Output of a DFT surrogate for possibly hypothetical materials.

- Ag2SnSe2S [Cmc2_1], neutral S vacancy, S-rich: ML-r2SCAN+rVV10 formation enthalpy 1.50 eV
- Ba2MgAl2 [C2/m], neutral Al vacancy, Al-rich: ML-r²SCAN formation enthalpy 0.96 eV
- Ba4NdGdN4 [P-6m2], neutral N vacancy, N-rich: ML-r2SCAN+rVV10 formation enthalpy 2.50 eV
- K2AuI [I4_1/amd], neutral I vacancy, I-rich: ML-r2SCAN+rVV10 formation enthalpy 3.57 eV
- Sm4Hf13N21 [C2/m], neutral N vacancy, N-rich: ML-r²SCAN formation enthalpy 2.06 eV
- CaSc4Eu6O16 [C2/m], neutral O vacancy, O-rich: ML-r²SCAN formation enthalpy 3.73 eV
- MgCN2 [Pmm2], neutral Mg vacancy, Mg-rich: ML-r²SCAN formation enthalpy 6.86 eV
- Sr3P14 [Aea2], neutral P vacancy, P-rich: ML-r2SCAN+rVV10 formation enthalpy 0.85 eV
- HfGeTe [P4/nmm], neutral Te vacancy, Te-rich: ML-r²SCAN formation enthalpy 3.18 eV
- Ni3Ge [Pm-3m], neutral Ge vacancy, Ge-rich: ML-r²SCAN formation enthalpy 2.91 eV
- Ti5N6 [C2/m], neutral Ti vacancy, Ti-rich: ML-r²SCAN formation enthalpy 4.95 eV
- Sr2Ta2O7 [C2/m], neutral Sr vacancy, Sr-rich: ML-r²SCAN formation enthalpy 11.28 eV
- AgBe26Te26Br [F-43m], neutral Br vacancy, Br-rich: ML-r²SCAN formation enthalpy 3.44 eV
- Sn4P3H [R-3m], neutral P vacancy, P-rich: ML-r2SCAN+rVV10 formation enthalpy 1.24 eV
- CaZn3Sb2 [Cmcm], neutral Ca vacancy, Ca-rich: ML-r²SCAN formation enthalpy 2.31 eV
- TaNb8O [Immm], neutral Nb vacancy, Nb-rich: ML-r²SCAN formation enthalpy 2.63 eV
- AuPtSi [P-6], neutral Au vacancy, Au-rich: ML-r²SCAN formation enthalpy 0.24 eV
- Mg3Co2O7 [Cmc21], neutral O vacancy, O-rich: ML-r2SCAN+U formation enthalpy 1.07 eV
- AgVTeO6 [Cc], neutral O vacancy, O-rich: ML-r²SCAN formation enthalpy 1.58 eV
- Li2MgSiTe2Se2 [Pmn2_1], neutral Si vacancy, Si-rich: ML-r²SCAN formation enthalpy 3.21 eV
- Zn5Te4S [Imm2], neutral S vacancy, S-rich: ML-r²SCAN formation enthalpy 3.64 eV
- BaSrAl4 [Immm], neutral Ba vacancy, Ba-rich: ML-r²SCAN formation enthalpy 2.87 eV
- La2Zn2InAg [Cm], neutral La vacancy, La-rich: ML-r²SCAN formation enthalpy 2.82 eV
- CaY3Co4O12 [Pm], neutral O vacancy, O-rich: ML-r²SCAN formation enthalpy 2.74 eV
- BaGeN2 [Cmce], neutral Ba vacancy, Ba-rich: ML-r²SCAN formation enthalpy 6.03 eV
- InAl4P5 [Imm2], neutral Al vacancy, Al-rich: ML-r2SCAN+rVV10 formation enthalpy 5.31 eV
- Ba2SrCu6O10 [I4/mcm], neutral O vacancy, O-rich: ML-r²SCAN formation enthalpy 1.52 eV
- La9CeAl8Rh4O34 [Amm2], neutral O vacancy, O-rich: ML-r²SCAN formation enthalpy 3.20 eV
- Cd2Fe2(B2O5)(BO3)2 [C2/c], neutral Fe vacancy, Fe-rich: ML-r²SCAN formation enthalpy 8.16 eV
- KBa2PaSe5 [Immm], neutral Se vacancy, Se-rich: ML-r2SCAN+rVV10 formation enthalpy 3.16 eV
- CdAs2 [C2221], neutral Cd vacancy, Cd-rich: ML-r2SCAN+rVV10 formation enthalpy 2.06 eV
- AgBiS2 [R-3m], neutral S vacancy, S-rich: ML-r2SCAN+rVV10 formation enthalpy 1.68 eV